Estimates for ideal, clean interfaces

Q: What does ML-predicted r2SCAN+rVV10 give for LaPt2 (100) on a Pt2Si (112) substrate?
A: The work of interfacial separation is 3.22 J/m².

Task: estimate the ML-predicted r2SCAN+rVV10 result for C2/c BiVO4(010) on Fm-3m Rb2SnCl6(111).
Answer: work of interfacial separation 0.28 J/m²

Q: What does ML-predicted r2SCAN+rVV10 give for Fm-3m BaO(100) on Pm-3m PbTiO3(100)?
A: The work of interfacial separation is 2.93 J/m².

Task: estimate the ML-predicted r2SCAN+rVV10 result for PtGe (011) on a Ni (100) substrate.
Answer: work of interfacial separation 3.03 J/m²

Q: What does ML-predicted r2SCAN+rVV10 give for Fm-3m Au(100) on C2/m Ni3Sn4(001)?
A: The work of interfacial separation is 2.3 J/m².

Q: What does ML-predicted r2SCAN+rVV10 give for C2/c ZrMo2O8(20-1) on R-3 YI3(0001)?
A: The work of interfacial separation is 0.26 J/m².

Task: estimate the ML-predicted r2SCAN+rVV10 result for P6/mmm ThNi2(10-10) on Fm-3m K2PtCl6(110) (remark: this method failed a lab check: work of separation).
Answer: work of interfacial separation 2.48 J/m²

Task: estimate the ML-predicted r2SCAN+rVV10 result for P4/mmm TiAl(101) on R3m GeTe(11-20) (remark: this method failed a lab check: work of separation).
Answer: work of interfacial separation 1.73 J/m²

Task: estimate the ML-predicted r2SCAN+rVV10 result for Lu2Ti2O7 (110) on a Lu2Sn2O7 (110) substrate.
Answer: work of interfacial separation 1.74 J/m²

Q: What does ML-predicted r2SCAN+rVV10 give for LaZn5 (10-10) on a RbSmS2 (0001) substrate (remark: this method failed a lab check: work of separation)?
A: The work of interfacial separation is 0.37 J/m².

Task: estimate the ML-predicted r2SCAN+rVV10 result for FeSn (10-10) on an YPt2 (111) substrate.
Answer: work of interfacial separation 2.79 J/m²

Q: What does ML-predicted r2SCAN+rVV10 give for Pmmn CuTe(001) on I4/mmm OsAl2(110) (remark: this method failed a lab check: work of separation)?
A: The work of interfacial separation is 1.41 J/m².

Task: estimate the ML-predicted r2SCAN+rVV10 result for NiAl (110) on an Ag2O3 (110) substrate (remark: this method failed a lab check: work of separation).
Answer: work of interfacial separation 5.94 J/m²

Q: What does ML-predicted r2SCAN+rVV10 give for PbF2 (111) on a rhombohedral Al2O3 (0001) substrate?
A: The work of interfacial separation is 1.5 J/m².

Q: What does ML-predicted r2SCAN+rVV10 give for Fe (110) on a Cu2O (110) substrate (remark: this method failed a lab check: work of separation)?
A: The work of interfacial separation is 2.21 J/m².

Q: What does ML-predicted r2SCAN+rVV10 give for Fm-3m Co2MnSi(111) on R-3c AlF3(10-14) (remark: this method failed a lab check: work of separation)?
A: The work of interfacial separation is 0.81 J/m².

Q: What does ML-predicted r2SCAN+rVV10 give for P6/mmm SrPd5(10-10) on I4/mmm TaNi2(110)?
A: The work of interfacial separation is 4.28 J/m².

Q: What does ML-predicted r2SCAN+rVV10 give for NbRh3 (100) on an AlSb (100) substrate (remark: this method failed a lab check: work of separation)?
A: The work of interfacial separation is 3.44 J/m².

Task: estimate the ML-predicted r2SCAN+rVV10 result for Tb (0001) on a Nb3Au (111) substrate.
Answer: work of interfacial separation 3.35 J/m²

Q: What does ML-predicted r2SCAN+rVV10 give for TiAl (110) on a hexagonal MoS2 (0001) substrate (remark: this method failed a lab check: work of separation)?
A: The work of interfacial separation is 1.09 J/m².

Q: What does ML-predicted r2SCAN+rVV10 give for Cu (110) on a Cs2PtCl6 (110) substrate (remark: this method failed a lab check: work of separation)?
A: The work of interfacial separation is 0.61 J/m².

Task: estimate the ML-predicted r2SCAN+rVV10 result for TiN (100) on a BaF2 (110) substrate (remark: this method failed a lab check: work of separation).
Answer: work of interfacial separation 0.64 J/m²

Task: estimate the ML-predicted r2SCAN+rVV10 result for Nb2B3 (010) on a BeTe (110) substrate (remark: this method failed a lab check: work of separation).
Answer: work of interfacial separation 2.1 J/m²

Task: estimate the ML-predicted r2SCAN+rVV10 result for NdTe (100) on a Pd3Te2 (010) substrate.
Answer: work of interfacial separation 1.57 J/m²

Task: estimate the ML-predicted r2SCAN+rVV10 result for I41/amd Mo2N(100) on F-43m GaAs(110) (remark: this method failed a lab check: work of separation).
Answer: work of interfacial separation 1.64 J/m²

Task: estimate the ML-predicted r2SCAN+rVV10 result for NbSe2 (0001) on a CaAg (010) substrate.
Answer: work of interfacial separation 1.89 J/m²

Q: What does ML-predicted r2SCAN+rVV10 give for Mo3Ge (100) on a LiPb (10-11) substrate?
A: The work of interfacial separation is 2.43 J/m².

Task: estimate the ML-predicted r2SCAN+rVV10 result for Pb (111) on a Hf2N2S (01-11) substrate (remark: this method failed a lab check: work of separation).
Answer: work of interfacial separation 0.59 J/m²

Task: estimate the ML-predicted r2SCAN+rVV10 result for Hf (10-10) on a KLuS2 (0001) substrate (remark: this method failed a lab check: work of separation).
Answer: work of interfacial separation 0.28 J/m²

Task: estimate the ML-predicted r2SCAN+rVV10 result for P42/mnm RuO2(100) on R-3c LaAlO3(11-20) (remark: this method failed a lab check: work of separation).
Answer: work of interfacial separation 2.57 J/m²

Task: estimate the ML-predicted r2SCAN+rVV10 result for LaCu2 (10-11) on a PdSi (111) substrate.
Answer: work of interfacial separation 2.74 J/m²

Task: estimate the ML-predicted r2SCAN+rVV10 result for ThN (111) on an YI3 (0001) substrate (remark: this method failed a lab check: work of separation).
Answer: work of interfacial separation 0.53 J/m²